Every entry in this file is a machine-learned estimate of what the listed functional would return, not a calculated or measured result. Some random noise has been added.

[ML-DFT-HSE06] The binding energy (positive if they attract) (between neutral defects) for the O-B pair (O_i–B_i) in alpha-gallium nitride is 3.79 eV.
Evaluating the segregation energy (energy change on moving the dopant from inside the semiconductor to its most stable interface site) for S on a host lattice site at the buried interface of RhO₂-covered Ge (111) (remark: an idealized interface) with ML-DFT-r2SCAN gives -2.48 eV.
For the Ir (111)/Na₂O (111) junction incorporating 0.11 ML of Ti (remark: not checked against measurements), ML-DFT-r2SCAN gives the work of separation as 1.3 J m⁻².
In the case of a film of TiAl (101) on Ti-terminated Ti₂SnC (0001) with 1.3e15 N atoms per square centimetre at the interface (remark: not checked against measurements), the impurity-modified work of separation from ML-DFT-r2SCAN is 4.31 J m⁻².
This section concerns a pair made of a nickel interstitial and magnesium-site cadmium in magnesia (Fm-3m), whose pair binding energy (neutral defects, positive means attraction) in ML-DFT-HSE06 is 1.7 eV.
Our ML-DFT-HSE06 estimate of the binding energy (positive if they attract) (between neutral defects) for gold in an interstitial position next to a substitutional calcium atom (Au_{i}–Ca_{Si}) in diamond cubic silicon (No. 227) is about 2.80 eV.
Property: interfacial work of separation (both surfaces relaxed, impurity retained by the one that binds it more strongly); system: In (101) in contact with Ti₅Si₃ (101̄0) across an interface containing 1.36 ML of F (remark: this method has passed no lab check, and failed one on pairs that react); ML-r2SCAN+rVV10 value: about 0.56 J m⁻².
Method: ML-DFT-r2SCAN; property: relaxed separation work (lower of the values for leaving the impurity on the film or on the substrate); structure: a layer of Ru (0001) on a substrate of Ga-terminated Ti₂GaC (0001) with S at a dose of 1.1e15 cm^-2 sandwiched between them (remark: not checked against measurements); value: 0.9 J m⁻².
Q: What is the ML-DFT-HSE06 binding energy (positive if they attract) (between neutral defects) for a complex of a C-on-As substitution and a Mn interstitial in zinc-blende AsGa? A: 1.6 eV.
